Estimates from a network trained on simulations for materials that may not exist (not first-principles results):

glassy silicon magnesium oxynitride (Mg/(Si+Mg) = 0.24, N/(N+O) = 0.38)
functional: an ML model of a learned potential
density: 2.70 g/cm^3

Mg2Ta2W3N8 (space group Cmcm)
functional: ML-DFT (r2SCAN)
valence-band hole effective mass: 0.47 mₑ

AlNbO4 (space group C2/m)
functional: ML-DFT (r2SCAN)
bulk modulus K: 190 GPa

tetragonal Mo1 Ru1 V14(001) surface (space group P4/mmm)
functional: ML-DFT (r2SCAN)
vacuum work function: 3.81 eV